Estimated by a model fitted to DFT

## 3C-GaP, 1NN complex of the Br-on-P substitution with S occupying one P site
ML-estimated HSE06 results
pair binding energy (Br_P(0) + S_P(+1) → Br_P–S_P(+1)): 0.19 eV

## ZrO2 in P21/c, Ge atom at an interstitial site in charge state +2, monoclinic
surrogate r2SCAN results
migration barrier: 2.87 eV

## 2H-MoS2, Se_S-Cr_i pair
ML-HSE06 results
binding energy for E_F pinned at the conduction band's bottom: 0.01 eV

## A-La2O3, Al on La's site next to interstitial Na
ML-HSE06 results
binding energy of the neutral pair: 0.85 eV

## diamond cubic Si in Fd-3m, interstitial F next to interstitial Na
ML-estimated HSE06 results
remark: shallow levels aren't counted
(+2/0) level measured from the valence band maximum: 0.32 eV

## polar orthorhombic HfO2 in Pca21, Ca on Hf's site next to interstitial H
estimated HSE06 results
binding energy for all-neutral constituents: 4.68 eV

## zinc-blende SiC, nearest-neighbour pair of the Zn_Si substitutional defect and Zn on the Si sublattice
ML-HSE06 results
complex binding energy for total charge -1: 0.29 eV

## ZnS, 0 state of Te on the S site paired with a S vacancy, zinc-blende
ML-predicted r2SCAN results
activation energy for migration: 2.75 eV